Machine-learning estimates, not calculations

At the ML-HSE06 level, a complex of yttrium-site manganese and yttrium-site aluminum in cubic Y2O3 (Ia-3) shows an Eb for Al(Y)⁻ + Mn(Y)⁻ → (Al(Y)–Mn(Y))²⁻ (positive = bound) of 0.31 eV.
At the ML-estimated HSE06 level, Li on Ga's site next to interstitial Ga in wurtzite GaN (P63mc) shows an Eb for Li(Ga)²⁻ + Ga(i)³⁺ → (Li(Ga)–Ga(i))⁺ (positive = bound) of 5.58 eV.
According to ML-estimated HSE06, Br on O's site next to S on O's site in HfZrO4 (Pc) (an ordered alloy) has an Eb for Br(O)⁺ + S(O)⁶⁺ → (Br(O)–S(O))⁷⁺ (positive = bound) of -0.31 eV.
At the surrogate HSE06 level, a complex of silicon-site phosphorus and silicon-site lanthanum in beta-Si3N4 shows an Eb for neutral pair from neutral constituents (positive = bound) of 4.6 eV.
At the surrogate HSE06 level, a complex of potassium at an interstitial site and oxygen-site phosphorus in ZnO shows an Eb for P(O)⁰ + K(i)⁺ → (P(O)–K(i))⁺ (positive = bound) of 0.3 eV.
According to ML-estimated HSE06, a complex of boron-site tungsten and boron-site germanium in cubic BAs (F-43m) has an Eb for Ge(B)⁺ + W(B)⁰ + e⁻ → (Ge(B)–W(B))⁰ (positive = bound) of 0.21 eV.
According to ML-estimated HSE06, a complex of fluorine at an interstitial site and chlorine at an interstitial site in cubic Sc2O3 (Ia-3) has an Eb for Cl(i)⁰ + F(i)⁻ → (Cl(i)–F(i))⁻ (positive = bound) of 0.41 eV.
According to ML-predicted HSE06, a complex of gallium-site zirconium and gallium-site silver in monoclinic Ga2O3 has an Eb for neutral pair from neutral constituents (positive = bound) of 3.25 eV.
According to ML-predicted HSE06, interstitial Mn next to interstitial O in diamond cubic Si (Fd-3m) has an Eb for Mn(i)⁺ + O(i)⁰ → (Mn(i)–O(i))⁺ (positive = bound) of 0.83 eV.
At the ML-HSE06 level, a complex of silicon-site zinc and silicon-site indium in zinc-blende Si0.5Ge0.5 (an ordered alloy) shows an Eb for In(Si)⁻ + Zn(Si)⁻ → (In(Si)–Zn(Si))²⁻ (positive = bound) of -0.18 eV.
According to ML-HSE06, a complex of carbon-site indium and silicon-site aluminum in zinc-blende SiC has an Eb for Al(Si)⁻ + In(C)²⁺ → (Al(Si)–In(C))⁺ (positive = bound) of 1.65 eV.
At the ML-HSE06 level, a complex of a monovacancy and a substitutional platinum dopant in C (Fd-3m) shows an Eb for Pt(C)⁰ + V(C)⁰ → (Pt(C)–V(C))⁰ (positive = bound) of 8.94 eV.
According to ML-estimated HSE06, a complex of hafnium-site lutetium and hafnium-site boron in baddeleyite-type HfO2 has an Eb for B(Hf)⁺ + Lu(Hf)⁻ → (B(Hf)–Lu(Hf))⁰ (positive = bound) of 1.26 eV.
According to estimated HSE06, a complex of oxygen-site gallium and nitrogen-site fluorine in sinoite (Si2N2O) has an Eb for F(N)²⁻ + Ga(O)⁻ → (F(N)–Ga(O))³⁻ (positive = bound) of 1.35 eV.
At the estimated HSE06 level, K on Mg's site next to Sn on Mg's site in MgO (Fm-3m) shows an Eb for K(Mg)⁰ + Sn(Mg)²⁺ → (K(Mg)–Sn(Mg))²⁺ (positive = bound) of 0.34 eV.
At the ML-HSE06 level, a complex of fluorine at an interstitial site and copper at an interstitial site in CuAu-I ordered In0.5Ga0.5As (an ordered alloy) shows an Eb for Cu(i)⁺ + F(i)⁻ → (Cu(i)–F(i))⁰ (positive = bound) of 0.51 eV.
According to ML-HSE06, a complex of chromium at an interstitial site and molybdenum-site niobium in 2H-MoS2 has an Eb for Nb(Mo)⁻ + Cr(i)⁺ → (Nb(Mo)–Cr(i))⁰ (positive = bound) of 0.57 eV.
According to ML-predicted HSE06, a complex of an aluminum vacancy and aluminum-site tin in AlN has an Eb for Sn(Al)⁺ + V(Al)⁻ → (Sn(Al)–V(Al))⁰ (positive = bound) of 1.05 eV.
According to ML-HSE06, a complex of lithium at an interstitial site and oxygen-site carbon in alpha-Al2O3 has an Eb for C(O)⁶⁺ + Li(i)⁺ → (C(O)–Li(i))⁷⁺ (positive = bound) of -1.95 eV.
According to ML-estimated HSE06, Ga on Si's site next to a vacancy of Si in HfSiO4 (I41/amd) has an Eb for Ga(Si)⁻ + V(Si)⁰ → (Ga(Si)–V(Si))⁻ (positive = bound) of 0.19 eV.
At the estimated HSE06 level, a complex of carbon at an interstitial site and zinc-site scandium in ZnSe shows an Eb for Sc(Zn)⁺ + C(i)⁺ → (Sc(Zn)–C(i))²⁺ (positive = bound) of -0.14 eV.
According to ML-HSE06, a complex of titanium-site zirconium and oxygen-site fluorine in rutile TiO2 (P4_2/mnm) has an Eb for F(O)⁰ + Zr(Ti)⁰ → (F(O)–Zr(Ti))⁰ (positive = bound) of -0.08 eV.
According to ML-predicted HSE06, Hf on Zr's site next to Se on O's site in monoclinic ZrO2 (P21/c) has an Eb for Hf(Zr)⁰ + Se(O)⁴⁺ → (Hf(Zr)–Se(O))⁴⁺ (positive = bound) of 0.05 eV.
According to surrogate HSE06, a complex of silicon on the oxygen site and silicon-site niobium in alpha-quartz SiO2 has an Eb for EF at midgap (positive = bound) of 1.74 eV.
At the estimated HSE06 level, a complex of gallium-site niobium and gallium-site lithium in GaSb shows an Eb for EF at midgap (positive = bound) of -0.01 eV.
At the ML-predicted HSE06 level, a complex of cobalt at an interstitial site and boron-site zirconium in cubic BN shows an Eb for Zr(B)⁻ + Co(i)⁻ → (Zr(B)–Co(i))²⁻ (positive = bound) of 1.76 eV.
At the estimated HSE06 level, a complex of an indium vacancy and indium-site gallium in cubic In2O3 shows an Eb for Ga(In)⁰ + V(In)⁰ → (Ga(In)–V(In))⁰ (positive = bound) of 0.35 eV.
According to ML-HSE06, Al on Sn's site next to interstitial Cu in α-SnO (P4/nmm) has an Eb for Al(Sn)⁻ + Cu(i)⁺ → (Al(Sn)–Cu(i))⁰ (positive = bound) of 0.57 eV.
At the ML-HSE06 level, a complex of hydrogen at an interstitial site and gallium-site phosphorus in ZnGaInO4 (P2/m) (an ordered alloy) shows an Eb for P(Ga)²⁺ + H(i)⁺ → (P(Ga)–H(i))³⁺ (positive = bound) of -0.42 eV.
According to ML-HSE06, a complex of cerium-site scandium and cerium-site iron in ceria (CeO2) (Fm-3m) has an Eb for Fe(Ce)⁻ + Sc(Ce)⁻ → (Fe(Ce)–Sc(Ce))²⁻ (positive = bound) of 0.14 eV.
At the ML-predicted HSE06 level, a complex of sodium at an interstitial site and gallium-site silicon in GaAs shows an Eb for Si(Ga)⁺ + Na(i)⁺ → (Si(Ga)–Na(i))²⁺ (positive = bound) of -0.37 eV.
At the ML-predicted HSE06 level, a complex of tellurium-site fluorine and tellurium-site chlorine in CdTe shows an Eb for Cl(Te)⁺ + F(Te)⁺ → (Cl(Te)–F(Te))²⁺ (positive = bound) of 0.1 eV.